Surrogate-model predictions

| compound | symmetry | system | method | remark | result |
|---|---|---|---|---|---|
| ordered Hf0.5Zr0.5O2 | Pc | V_Zr–W_Hf pair, ordered alloy | ML-predicted HSE06 | - | binding energy Eb (positive = bound) for (W_Hf-V_Zr)^-2 from W_Hf^+2 + V_Zr^-4 1.95 eV |
| monoclinic Ga2O3 | - | Si_Ga–P_O pair | estimated HSE06 | - | binding energy Eb (positive = bound) for (P_O-Si_Ga)^0 from P_O^-1 + Si_Ga^+1 0.35 eV |
| AlAs | F-43m | vanadium migration by the interstitial mechanism, zinc-blende, charge +3 | ML-HSE06 | - | migration barrier 1.47 eV |
| bixbyite Y2O3 | - | diffusion of O-site As via O vacancies, q = +3 | ML-predicted HSE06 | - | migration barrier 1.98 eV |
| theta-Al2O3 | C2/m | Sn on Al's site next to interstitial H | ML-HSE06 | - | binding energy Eb (positive = bound) for (Sn_Al-H_i)^0 from Sn_Al^+1 + H_i^-1 1.57 eV |
| bixbyite In2O3 | Ia-3 | N on O's site next to interstitial Fe | ML-estimated HSE06 | - | binding energy Eb (positive = bound) for Fermi level at the conduction band minimum 0.76 eV |
| diamond cubic Si | - | Zn_Si–Pd_Si pair | ML-predicted HSE06 | - | binding energy Eb (positive = bound) for neutral defects 1.97 eV |
| 2H-MoS2 | - | O_i–Nb_Mo pair | surrogate HSE06 | - | binding energy Eb (positive = bound) for neutral defects 0.08 eV |
| 3C-SiC | F-43m | As on C's site next to P on Si's site | surrogate HSE06 | - | binding energy Eb (positive = bound) for (As_C-P_Si)^+1 from As_C^+1 + P_Si^+1 + e⁻ -0.16 eV |
| InGaZnO4 | P2/m | Li_Zn–As_O pair, ordered alloy | ML-HSE06 | shallow levels aren't counted | (-1/-2) thermodynamic transition level above the valence band edge 2.87 eV |
| zincblende CdTe | - | diffusion of Cd-site Mo via Cd vacancies, q = -1 | ML-predicted r2SCAN | - | migration barrier 1.57 eV |
| monoclinic HfO2 | P21/c | Cd on Hf's site next to Hf on O's site | surrogate HSE06 | - | binding energy Eb (positive = bound) for (Cd_Hf-Hf_O)^-1 from Cd_Hf^-2 + Hf_O^+1 1.87 eV |
| zincblende GaAs | - | Sc_Ga–B_Ga pair | ML-estimated HSE06 | - | binding energy Eb (positive = bound) for (B_Ga-Sc_Ga)^0 from B_Ga^0 + Sc_Ga^0 0.06 eV |
| wurtzite beryllium oxide | P6_3mc | Be-site Nb adjacent to Be-site Ag | estimated HSE06 | shallow levels aren't counted | (0/-1) thermodynamic transition level above the valence band edge 7.09 eV |
| cubic BAs | F-43m | C_i–Hf_B pair | ML-estimated HSE06 | shallow levels aren't counted | (+1/0) thermodynamic transition level above the valence band edge 1.8 eV |
| periclase (MgO) | - | Be_i–La_Mg pair | ML-predicted HSE06 | shallow levels aren't counted | (+1/0) thermodynamic transition level above the valence band edge 6.41 eV |